# Properties predicted by machine learning for known or invented materials

When F-doped Co at 750 K is calculated with ML-r2SCAN, the GB segregation free energy is -1.26 eV.
We ran ML-r2SCAN on IrMo8N12 (P312) and found that its predicted band gap is 0.00 eV.
We ran ML-r2SCAN on alpha-BaCu$_{2}$S$_{2}$ and found that its r2SCAN high-frequency relative permittivity is 8.1.
When melt-quenched amorphous Mg$_{11}$C$_{89}$ (2.896 g/cc) is calculated with ML-r2SCAN+rVV10 (remark: a learned potential made the glass), the Young's modulus (Y) is 473 GPa.
We ran ML-r2SCAN on a (131)-oriented surface of As4 K1 Rh4 Sr1 (#65) and found that its surface energy is 0.78 J m⁻².
When CH$_{7}$F$_{5}$N$_{4}$Zr (#62) is calculated with ML-r2SCAN+rVV10, the rigidity modulus is 13.0 GPa.
We ran ML-r2SCAN+rVV10 on the (10-11) surface of BaBeSi (P63/mmc) and found that its work function φ is 2.48 eV.
We ran ML-r2SCAN on Ca16 O32 Os1 Ti7 (#8) and found that its predicted band gap is 0.64 eV.
When a (111)-oriented surface of Au1 B1 Pt2 Yb1 (#99) is calculated with ML-RPBE, the energy of hydrogen adsorption with the revised Perdew–Burke–Ernzerhof (RPBE) functional is -0.37 eV.
When Pd3 Pt1 Sc4 (#65) is calculated with ML-r2SCAN, the rigidity modulus is 40.4 GPa.
We ran ML-r2SCAN+rVV10 on Ba2 Br1 C1 Cl1 N2 (#8) and found that its hole mass is 5.0 m_0.
When a neutral Te vacancy in YTeBi2 (P-3m1) (Te-rich) is calculated with ML-r2SCAN, the formation energy E$_{f}$ is 2.80 eV.
When Nb(110) on Sc2Si2O7(110) (thortveitite structure) is calculated with ML-r2SCAN+rVV10 (remark: this method failed a lab check), the ideal work of separation (W$_{sep}$) is 1.53 J m⁻².
When Pd(001) on MgF$_{2}$(100) is calculated with ML-r2SCAN+rVV10 (remark: this method failed a lab check), the ideal work of separation (W$_{sep}$) is 0.43 J m⁻².
When the BaNbO$_{3}$(110)/Cu$_{2}$CdSiS$_{4}$(010) interface is calculated with ML-r2SCAN+rVV10 with HSE06 band edges (remark: this method failed a lab check), the electron barrier height is 0.39 eV.
When Ga2 S5 Zn2 (#5) is calculated with ML-r2SCAN, the m$_{e}$* is 0.245 m_0.
When the (101) surface of NaLiCaCl4 (Imma) is calculated with ML-r2SCAN+rVV10, the valence band maximum below the vacuum level is 6.95 eV.
We ran ML-r2SCAN on In2 Sc5 Zr1 (#55) and found that its ħω_p is 2.31 eV.
We ran ML-r2SCAN on melt-quenched amorphous (Ga$_{2}$O$_{3}$)$_{0.51}$(Al$_{2}$O$_{3}$)$_{0.46}$(B$_{2}$O$_{3}$)$_{0.03}$ (remark: a learned potential made the glass) and found that its static dielectric constant ε$_{0}$ is 9.9.
When Fe(110) on Ta-ended TaB$_{2}$(0001) is calculated with ML-r2SCAN+rVV10 (remark: this method failed a lab check), the ideal work of separation (W$_{sep}$) is 5.37 J m⁻².
We ran ML-HSE06 on O6 Sr2 V1 Y1 (#14) and found that its m$_{e}$* is 0.94 m_0.
When crystalline HfTiC2 on amorphous HfO2 with 2 O/nm² between them is calculated with ML-r2SCAN (remark: a learned potential made the glass; this method failed a lab check), the effective work function of the metal on the dielectric is 3.82 eV.
When melt-quenched amorphous (SiO$_{2}$)$_{0.96}$(MgO)$_{0.04}$ is calculated with ML-HSE06 (remark: a learned potential made the glass), the predicted electronic band gap taking tail states into account is 6.13 eV.
When Au3 Y1 Zr2 (#164) is calculated with ML-r2SCAN, the rigidity modulus is 27.2 GPa.
We ran ML-r2SCAN+rVV10 with HSE06 band edges on the Zr$_{3}$O(0001)/cubic HfO$_{2}$(111) interface (remark: this method failed a lab check) and found that its electron barrier height is 1.22 eV.
When the (023) surface of CaTi2O5 (Cmcm) is calculated with ML-RPBE, the CO adsorption energy (RPBE) is -0.23 eV.
When H6 Mg1 Na1 Rh1 (#9) is calculated with ML-r2SCAN, the m$_{e}$* is 0.70 m_0.
We ran ML-r2SCAN+rVV10 with HSE06 band edges on CdO(100) grown on SrF$_{2}$(110) and found that its VBO (CdO relative to SrF$_{2}$) is 3.53 eV.
When the O-terminated diamond(100)–TaPt$_{3}$ interface is calculated with ML-r2SCAN with HSE06 band edges (remark: this method failed a lab check), the electron barrier height is 3.09 eV.
We ran ML-r2SCAN on Ag2 F8 Rh1 Sn1 (#10) (remark: without LO-TO splitting) and found that its top zone-centre optical mode is 568 cm^-1.
We ran ML-r2SCAN+rVV10 with HSE06 band edges on the Ti$_{3}$InN(110)/Bi$_{12}$SiO$_{20}$(110) interface (remark: this method failed a lab check) and found that its electron barrier height is 1.03 eV.
When a (010)-oriented surface of Cd3 Mg2 O8 Sr1 Zn2 (#13) is calculated with ML-r2SCAN+U, the valence band maximum below the vacuum level is 4.86 eV.